Estimates, from a fitted model

Columns: ML-estimated optical dielectric constant; ML-estimated bandgap [electron volts]; ML-estimated modulus of elasticity [GPa]
Ba3Ta1.2As2.8In2O16 | 3.33, 3.84, 97
ZnIn6Te10 | 8.5, 1.14, 37.7
CaZn3Ge4O12 | 3.63, 4.42, 187
AuI3 | 10.7, 1.00, 18.5
LaCrO4 | 4.51, 1.24, 112
Fe2WF10 | 2.39, 2.77, 46.6
Al0.05Ga0.95N (space group No. 186) | 5.0, 3.46, 277
Y2SiSe4(CSe3) (space group P-1) | 6.2, 1.99, 40.7
K6MgFe2Re3F24 | 2.16, 2.72, 48.4
LiNbZnCl8 | 3.39, 3.26, 23.0
Lu2Te3 | 9.1, 1.22, 58
Cd2PBrO4 | 3.34, 4.08, 72
Bi0.05Y0.95VO4 | 4.01, 3.57, 134
Co0.96Fe0.04O (space group Fm-3m) | 5.4, 2.85, 171
Ba2Fe2Ti4O13 | 5.1, 2.24, 161
RuAl3 | 16.3, 0.52, 197
BaY2Se4 | 6.1, 2.29, 70
Nd0.92La0.08ZnAsO | 9.3, 1.74, 106
NaSc4SiPO11 | 3.26, 5.69, 158
Ca3Zr0.4Ti1.6O7 | 4.54, 3.58, 195
Ti0.03Si2.97N4 | 4.09, 4.96, 342
Sc0.21Al0.79N | 4.65, 5.22, 253
Y2CdO4 (space group Pnma) | 3.84, 4.14, 141
SrNi2SeO6 | 3.49, 3.10, 114